A fitted model's guesses (not first-principles results)

Ni2HfLa(100) surface [P4/mmm, tetragonal] was studied in ML-DFT-r2SCAN, where its ΔE_H* (r2SCAN) equals -0.91 eV.
The (210) surface of LiCoH3 [Pm-3m] was studied in ML-DFT-r2SCAN, where its ΔE_H* (r2SCAN) equals -0.02 eV.
The (100) surface of MgMn3Ni2Te12 [Immm] was studied in ML-RPBE, where its E_ads(O) from RPBE equals 1.10 eV.
Within an ML model of the study of adsorption in HSE06+D4 (starting from r2SCAN+U's structures), Zr3Li14K2O14(012) surface [Immm, orthorhombic] is found to have a ΔE_ads(NH3) at the HSE06-D4 level of -0.98 eV.
The (2-1-13) surface of LaMgZn4 [R3] was studied in ML-RPBE, where its E_ads(N) from RPBE equals -0.80 eV.
V6SiC4(010) surface [Cmcm, orthorhombic] was studied in an ML model of the study of adsorption in HSE06+D4 (starting from r2SCAN's structures), where its ΔE_ads of S (HSE06-D4) equals -2.59 eV.
WCaON2(20-1) surface [P-1, triclinic] was studied in an ML model of the study of adsorption in HSE06 (starting from r2SCAN+rVV10's structures), where its ΔE_ads(CO) at the HSE06 level equals -0.74 eV.
Cu4Ga2Mn2Ba3(010) surface [C2/m, monoclinic] was studied in ML-RPBE, where its E_ads(H) from RPBE equals -0.41 eV.
Within an ML model of the study of adsorption in HSE06+D4 (starting from r2SCAN+rVV10's structures), the (0001) surface of LaZrCu2As3 [R3m] is found to have a ΔE_ads of S (HSE06-D4) of 0.18 eV.
Within ML-BEEF-vdW, on RPBE's structures, the (001) surface of V2CrPtN [P4/mmm] is found to have an adsorption energy ΔE_N calculated with the BEEF-vdW functional of -0.92 eV.
Within an ML model of the study of adsorption in HSE06 (starting from r2SCAN's structures), the (130) surface of W3FeB3 [Cmcm] is found to have an O adsorption energy (HSE06) of -1.33 eV.
Ir3RhLa2Sb4(101) surface [P4/nmm, tetragonal] was studied in an ML model of the study of adsorption in HSE06+D4 (starting from r2SCAN's structures), where its ΔE_ads of C (HSE06-D4) equals 2.84 eV.
Ag2CuPd6(311) surface [Fmmm, orthorhombic] was studied in ML-DFT-r2SCAN, where its ΔE_C* (r2SCAN) equals 2.06 eV.
Within an ML model of the study of adsorption in HSE06+D4 (starting from r2SCAN's structures), CSb7(10-11) surface [P-3m1, trigonal] is found to have a ΔE_ads(NH3) at the HSE06-D4 level of -0.75 eV.
Within ML-RPBE, BaSbSe2F(001) surface [P-1, triclinic] is found to have an E_ads(H) from RPBE of 0.96 eV.
Ga5Au2Ca(101) surface [Immm, orthorhombic] was studied in an ML model of the study of adsorption in HSE06+D4 (starting from r2SCAN+rVV10's structures), where its ΔE_ads of H (HSE06-D4) equals -0.08 eV.
Within an ML model of the study of adsorption in HSE06+D4 (starting from r2SCAN's structures), the (100) surface of Ag2CdF4 [P21/c] is found to have a ΔE_ads(H2O) at the HSE06-D4 level of -0.71 eV.
Mo3Zr8Lu7N22(121) surface [Pm, monoclinic] was studied in an ML model of the study of adsorption in HSE06+D4 (starting from r2SCAN's structures), where its ΔE_ads(CO) at the HSE06-D4 level equals -1.74 eV.
Within ML-RPBE, the (130) surface of BaYCuTe3 [Cmcm] is found to have a DFT-RPBE CO adsorption energy of -0.45 eV.
The (211) surface of Ti3P [Pm-3n] was studied in ML-RPBE, where its DFT-RPBE OH adsorption energy equals -2.35 eV.
Within an ML model of the study of adsorption in HSE06+D4 (starting from r2SCAN's structures), MgNb3(0001) surface [P6_3/mmc, hexagonal] is found to have a ΔE_ads of H (HSE06-D4) of -1.14 eV.
Sn4PtSm(131) surface [Cmcm, orthorhombic] was studied in ML-RPBE, where its E_ads(C) from RPBE equals 3.63 eV.
Within ML-RPBE, Ga2Bi3Au2Sc5(01-111) surface [R3m, rhombohedral] is found to have an E_ads(C) from RPBE of 2.41 eV.
Within an ML model of the study of adsorption in HSE06 (starting from r2SCAN's structures), the (101) surface of RhNiF [Pnma] is found to have a H adsorption energy (HSE06) of -0.67 eV.
Within ML-RPBE, Pd5Ir4Fe10La3Ba2(001) surface [Cm, monoclinic] is found to have an E_ads(H) from RPBE of -0.40 eV.
Within ML-RPBE, the (001) surface of Zn3BiTe [P21/m] is found to have an E_ads(H) from RPBE of 0.48 eV.
The (0001) surface of Ti3Ir2Ga6 [P-3m1] was studied in ML-RPBE, where its DFT-RPBE OH adsorption energy equals -0.44 eV.
The (102) surface of CrIr2Ga [P4/mmm] was studied in ML-DFT-r2SCAN, where its ΔE_O* (r2SCAN) equals -0.63 eV.
Within ML-DFT-r2SCAN, the (0001) surface of In3Ni2Sb2Pt3 [P63/mmc] is found to have a ΔE_O* (r2SCAN) of 1.33 eV.
Within ML-RPBE, NiSi2O5(20-1) surface [C2/c, monoclinic] is found to have an E_ads(H) from RPBE of 0.00 eV.
The (13-41) surface of Cu3Sn8 [R-3] was studied in ML-RPBE, where its DFT-RPBE OOH adsorption energy equals 3.65 eV.
Al4Pd2CaSr(011) surface [Amm2, orthorhombic] was studied in an ML model of the study of adsorption in HSE06+D4 (starting from r2SCAN's structures), where its ΔE_ads of N (HSE06-D4) equals -1.32 eV.